ML estimates for known or invented materials (not simulated directly).

ML-r²SCAN run on Mg₃PdRu₃Al₂ in P6̄2m, no. 189 finished: plasma frequency ω_p = 3.72 eV
ML-r²SCAN run on Ca₁₃Sc₈In₂Fe₂Hg₂ in Pm, no. 6 finished: plasma frequency ω_p = 1.29 eV
ML-r²SCAN run on Pr₂Zn₄CuGe₇ in Pmn2₁, no. 31 finished: plasma frequency ω_p = 3.48 eV
ML-r²SCAN run on Zr₄InAlN₂ in P6̄m2, no. 187 finished: plasma frequency ω_p = 3.63 eV
ML-r²SCAN run on CoPt in Pnma, no. 62 finished: plasma frequency ω_p = 5.46 eV
ML-r²SCAN run on Hf₁₂Si₃SnAs₈ in P6₃/mmc, no. 194 finished: plasma frequency ω_p = 2.69 eV
ML-r2SCAN+rVV10 run on Sr₄Co₂Hg₂PdRh₂ in P1, no. 1 finished: plasma frequency ω_p = 2.04 eV
ML-r²SCAN run on La₃Y₆Sc₃Ir₁₆Rh₈ in R3m, no. 160 finished: plasma frequency ω_p = 2.61 eV